Throughout this document, values are a machine-learned model's estimates of what the named functional would produce, not calculations or measurements. Some random noise has been added.

This section concerns VSi-terminated A15-type V3Si(001) covered first with 6.1 H atoms per square nanometre and then with Cr(110) (remark: not checked against measurements), whose relaxed adhesion energy (work per area to split the interface, minimized over which surface keeps the impurity) in ML-r2SCAN is 3.7 J/m².
Within ML-HSE06, the binding energy for neutral pair from neutral constituents (energy released on pairing) for the Hf–Te complex (Hfᵢ–Te_P) in InP comes to -0.4 eV.
With the ML-HSE06 functional, the pairing energy for neutral pair from neutral constituents (positive if bound) for the Na–H complex (Na_Ge–H_Si) in zinc-blende SiGe (ordered alloy phase) works out to 2.7 eV.
Going by ML-r2SCAN, the bulk-to-interface segregation energy for an interstitial Ag atom at the Si(001) face beneath a layer of Nb (remark: an idealized interface) should be -2.1 eV.
The ML-r2SCAN+rVV10 prediction for the relaxed interfacial work of separation of Nb(110)/β-YF3-type YF3(010) with an amount of H equivalent to 0.92 ML between film and substrate (remark: this method failed a lab check: a work of adhesion's change between two substrates) is about 0.3 J/m².
